Estimates from a network trained on simulations for known or invented materials (not calculations):

GaAuBaSe3 in Pccn, #56, lanthanum atom occupying a barium lattice site
functional: ML-HSE06
remark: further charges may be stable
transition level above valence band (+1/0): 1.88 eV

RbSb2 in C2/m, C on Sb's site
functional: ML-HSE06
remark: further charges may be stable
transition level above valence band (0/-1): 0.46 eV

Y2SiS (110) surface in I41/amd, #141
functional: ML-r2SCAN
work function: 3.55 eV

HoCaB3TeO9 in Pmna, #53
functional: ML-r2SCAN
static dielectric constant: 11.1